Learned estimates of DFT results for possibly hypothetical materials (not simulated directly)

LaScAg2Se4 [P-1], at 300 kelvin / ML-r2SCAN meta-GGA / phonon thermal conductivity of the isotopically pure crystal: 0.65 W/m·K
Ba2GaTiSe5 [Cmc21], (100) surface plane, from the bulk band edges / ML-HSE06 hybrid DFT / ionization potential: 4.80 eV
La3Ni deposited on a-ZrO2 / ML-r2SCAN meta-GGA (remark: a learned potential made the glass) / rigid work of separation: 3.78 J m⁻²
Sr2NdAlSe5 [Cmc21], at 300 K / ML-r2SCAN+rVV10 / phonon thermal conductivity of the isotopically pure crystal: 1.50 W/m·K
Au2SnAl [R-3m], (01-15) surface plane / ML-r2SCAN meta-GGA / electron work function: 4.46 eV
PuMo6S8 [R-3] / ML-r2SCAN meta-GGA / ΔE_f: -1.03 eV/atom
monolayer BiOI on AuAl2(111) / ML-r2SCAN+rVV10 with HSE06 band edges (remark: this method failed a lab check) / barrier height Φ_Bn: -0.55 eV
hexagonal Pt2Si3(0001)/orthorhombic MgSiN2(010) / ML-r2SCAN+rVV10 with HSE06 band edges (remark: this method failed a lab check) / barrier height Φ_Bn: 2.86 eV
amorphous Al46Hf41Mo13 oxide / ML-r2SCAN with HSE06's shift (remark: a learned potential made the glass; this method failed a lab check) / estimated E_g (Tauc): 4.01 eV
VNi3 contact to InAlAs2(001) / ML-r2SCAN with HSE06 band edges (remark: this method failed a lab check) / barrier height Φ_Bn: 0.62 eV
MnNb2O6 [Pbcn], neutral Nb vacancy, Nb-rich / ML-r2SCAN+U / formation energy E_f: 10.77 eV
Sc4CuNi7O16 [C2/c], (101) surface plane, from the bulk band edges / ML-HSE06 hybrid DFT / ionization potential: 6.20 eV
melt-quenched amorphous titanium tantalum germanium niobium oxide (Ti0.61Ta0.22Ge0.1Nb0.07O2.145) / ML-r2SCAN+rVV10 (remark: a learned potential made the glass) / formation energy per atom: -3.04 eV/atom
Ti8CoPd3 [P4/mmm] / ML-r2SCAN meta-GGA / Drude plasma frequency: 3.69 eV
Y2TiV2O10 [P-1], neutral vanadium vacancy, in the vanadium-rich limit / ML-r2SCAN meta-GGA / formation energy E_f: 12.50 eV
ScSbO2(SeO3)2 [P21/c], (10-2) surface plane, from the bulk band edges / ML-HSE06 hybrid DFT / ionization potential: 7.92 eV